Estimates for ideal, clean interfaces

1. monoclinic Ni3Sn4(001) grown on orthorhombic Sr2SnS4(010): estimated r2SCAN+rVV10 (remark: this method failed a lab check: work of separation) work of separation 0.6 J/m²
2. Cmcm ZrSi2(001) on R-3 ZnSnF6(01-12): estimated r2SCAN+rVV10 (remark: this method failed a lab check: work of separation) work of separation 0.9 J/m²
3. marcasite-type NiSb2(010) grown on hexagonal La(0001): estimated r2SCAN+rVV10 work of separation 2.9 J/m²
4. monoclinic Bi2In4S9(001) grown on tetragonal Ga2AsP(112) [zincblende (110)]: estimated r2SCAN+rVV10 work of separation 1 J/m²